Estimated by a model fitted to DFT

Task: estimate the ML-estimated r²SCAN+rVV10 result for Ti2C (111) grown on CoPt (101).
Answer: work of separation W_sep 5.2 J/m^2